Estimates, from a fitted model

For each compound: ML-estimated band gap [eV]; ML-estimated Debye temperature Θ_D [K]; ML-estimated heat of formation [eV/atom]; ML-estimated thermal conductivity [W/(m K)]; ML-estimated melting point T_m [kelvin]
Sr2Fe2S5 (space group Ima2) = 0.61, 278, -1.38, 1.9, 1449
MnFeCoO4 (space group Imma) = 1.40, 506, -1.73, 5.3, 1651
Na7TaAs4 = 1.23, 234, -0.59, 1.4, 1074
Cd4.9Zn0.1Al2Te8 = 1.97, 169, -0.54, 1.5, 1206
Pb0.27Al0.73O2 = 3.27, 584, -2.42, 7.3, 1629
Ag3NaSe2 = 0.93, 170, -0.42, 0.36, 1052
Cd0.95Cu0.05Se = 1.76, 182, -0.67, 3.4, 1378
CdBrCl0.2F0.8 = 4.44, 184, -1.61, 1.2, 909
SrMnSeO = 2.30, 258, -2.09, 2.4, 1647
Ca2As3Ta = 0.85, 241, -0.94, 2.0, 1656
AlCdSiPS3 = 3.12, 313, -0.88, 2.1, 1398
BSbSe4 = 1.55, 163, -0.22, 1.8, 786
NaPrB4S8 = 2.88, 281, -0.95, 1.6, 994
CrP2H15N1.4O12.6 = 3.59, 408, -1.33, 1.4, 598
Sn2Bi9SbSe17 = 0.42, 175, -0.33, 0.62, 936
Ge0.9Sn0.1Se (space group Pnma) = 1.09, 212, -0.29, 1.1, 818
Ba3Y6Ta4Pt6S28 = 1.10, 253, -1.49, 1.1, 1552
Sr2NdBi0.01Sb0.99O6 = 3.84, 435, -2.95, 2.1, 2349
K2TeSe2 = 1.40, 177, -0.90, 0.9, 725
NdCoAl5O10 = 3.61, 699, -3.27, 3.6, 1950
BiTeAsSe2 = 0.34, 183, -0.20, 0.67, 803
Cu2Fe2WTe2Se4 = 0.85, 191, -0.31, 2.0, 1045
CsTa3(TeO6)2 = 3.88, 303, -2.38, 1.7, 1499
Ba9Rb6Se23 = 1.76, 169, -1.47, 0.67, 1035